## Lu₂W₃O₁₂ in P-42₁m, tellurium substitutional on lutetium
ML-HSE06 hybrid DFT results
remark: further charges may be stable
(+/0) donor level above the valence band: 3.71 eV

## Mg₈WO₄(SO₄)₇ in Cm, magnesium-on-oxygen antisite defect
ML-HSE06 hybrid DFT results
remark: further charges may be stable
(+/0) donor level above the valence band: 3.99 eV

## AgIn₃P₂Se₂ in P-4m2, strontium substitutional on silver
ML-HSE06 hybrid DFT results
remark: further charges may be stable
(+/0) donor level above the valence band: 0.92 eV

## CsAg5Te3 in P42/mnm, Zn on Ag's site
ML-DD-RSH-CAM results
remark: further charges may be stable
(+/0) donor level above the valence band: 0.66 eV

## ZnGaAs₃ in Pnn2, arsenic-on-zinc antisite defect
ML-HSE06 hybrid DFT results
remark: further charges may be stable
(+/0) donor level above the valence band: 0.79 eV

## Ta2O5 in C2/c, W on Ta's site
ML-r2SCAN with HSE06 band edges results
remark: further charges may be stable
(+/0) donor level above the valence band: 3.62 eV

## Sr₂ZnPdO₅ in Cmc2₁, interstitial lithium atom
ML-HSE06 hybrid DFT results
remark: further charges may be stable
(+/0) donor level above the valence band: 1.53 eV

## TiRu3O6 in P1, interstitial Ru
ML-DD-RSH-CAM results
remark: further charges may be stable
(+/0) donor level above the valence band: 1.06 eV

## ordered In₀.₅Al₀.₅N in I-42d, terbium substitutional on indium
ML-r2SCAN with HSE06 band edges results
remark: further charges may be stable; 4f levels left out
(+/0) donor level above the valence band: 0.10 eV

## HgGeTe₂ in I-42d, tellurium-on-germanium antisite defect
ML-r2SCAN+rVV10 with HSE06 band edges results
remark: further charges may be stable
(+/0) donor level above the valence band: 0.17 eV

## Sc₂S₃ in P-1, nitrogen substitutional on sulfur
ML-DD-RSH-CAM results
remark: further charges may be stable
(+/0) donor level above the valence band: 0.37 eV

## SrGe₂O₅ in Pnma, lanthanum substitutional on strontium
ML-HSE06 hybrid DFT results
remark: further charges may be stable
(+/0) donor level above the valence band: 4.73 eV